A fitted model's guesses for materials that may not exist:

Crystal; Method; Remark; Conduction band lineup (second layer measured from the first layer) [eV]
GaAsP (P fraction 0.1875)/GaPSb (Sb fraction 0.125) heterostructure on GaAs(001); ML-HSE06 with spin–orbit coupling; this method failed a lab check; 0.02
In0.1875Al0.4375Ga0.375N/gallium nitride heterostructure on AlN(10−10); ML-HSE06 with spin–orbit coupling; this method failed a lab check; 0.13
ZnCdSe (Zn fraction 0.5625)/In0.25Al0.4375Ga0.3125As0.875P0.125 heterostructure on GaAs0.125P0.875(001); ML-HSE06 with spin–orbit coupling; this method failed a lab check; 0.38
InAs/InP0.5625Sb0.4375 on Al0.375Ga0.625Sb(110); ML-HSE06 with spin–orbit coupling; this method failed a lab check; 0.51
Zn0.25Cd0.75S0.875Se0.125/CdSTe (Te fraction 0.0625) heterostructure on InP(001); ML-HSE06 with spin–orbit coupling; this method failed a lab check; -0.16
SiGe (Ge fraction 0.125)/silicon heterostructure on Si0.25Ge0.75(001); ML-HSE06 with spin–orbit coupling; this method failed a lab check; -0.09
AlAsSb (Sb fraction 0.8125)/InAlSb (In fraction 0.125) heterostructure on In0.75Al0.25As(001); ML-HSE06 with spin–orbit coupling; this method failed a lab check; -0.02
SiGe (Ge fraction 0.03125)/silicon heterostructure on Si0.75Ge0.25(001); ML-HSE06 with spin–orbit coupling; this method failed a lab check; -0.02
AlAsSb (Sb fraction 0.625)/GaAsSb (Sb fraction 0.5625) heterostructure on GaSb(001); ML-HSE06 with spin–orbit coupling; this method failed a lab check; -0.61
GaPSb (Sb fraction 0.625)/Si0.71875Ge0.25Sn0.03125 heterostructure on GaAs(001); ML-HSE06 with spin–orbit coupling; this method failed a lab check; -0.54
GeSn (Sn fraction 0.0625)/SiGe (Ge fraction 0.25) heterostructure on Si(001); ML-HSE06 with spin–orbit coupling; this method failed a lab check; -0.26
AlGaP (Al fraction 0.125)/AlGaP (Al fraction 0.5625) heterostructure on GaAs(001); ML-HSE06 with spin–orbit coupling; this method failed a lab check; -0.13